Q: What does ML-HSE06 with spin-orbit coupling where it matters, over all directions give for Ca4ClBeP3 (R3m)?
A: The mean electron effective mass is 0.53 electron masses.

Task: estimate the ML-r²SCAN+rVV10 result for YBi3Te6 (R-3m, No. 166).
Answer: estimated band gap 1.10 eV